Hg(OH)I (space group P63mc) / ML-r2SCAN+rVV10 / hole mass (along c) 3.8 m_e
CrNi5P4Ti2U3 (space group P3m1, #156) / ML-r²SCAN / resistivity times mean free path along worst axis 73 ×10⁻¹⁶ Ω m²
AuOP2Y2 (space group C2/m, #12) / ML-r²SCAN / Debye temperature 305 K
K3IrN4 (space group C2/m) / ML-r²SCAN / cohesive energy 3.75 eV/atom
KSr2GdSn12O16 (space group C2) / ML-r²SCAN / highest phonon frequency 648 cm-1
Sb3GaP4 (space group Cm), (001) surface, from the bulk band edges / ML-HSE / electron affinity 3.93 eV
HoO12PrY6 (space group C2, #5) / ML-r2SCAN and HSE06 / largest harvesting figure 0.00 GPa
BaGeN2 (space group Pnma, #62) / ML-r²SCAN / electron density of states mass 0.44 m_e